Estimated by a model fitted to DFT

When Hf replacing a Zr atom beside Be in place of one Zr atom in monoclinic ZrO2 (P21/c) is calculated with surrogate HSE06, the complex binding energy, Be_Zr(+2) + Hf_Zr(0) → Be_Zr–Hf_Zr(+2) is 0.03 eV.
We ran ML-estimated HSE06 on the Li_i defect as a nearest neighbour of C on the O sublattice in bixbyite In2O3 and found that its pair binding energy (C_O(+2) + Li_i(+1) → C_O–Li_i(+3)) is -0.47 eV.
We ran ML-predicted HSE06 on the P_Si-K_i complex in α-quartz SiO2 and found that its defect-pair binding energy for P_Si(-1) + K_i(+1) → P_Si–K_i(0) is 2.17 eV.
When the nearest-neighbour configuration of the Na-on-Al substitution and Hf on the Al sublattice in wurtzite AlN is calculated with ML-predicted HSE06, the binding energy (positive if they attract) (Fermi level at mid-gap) is 1.23 eV.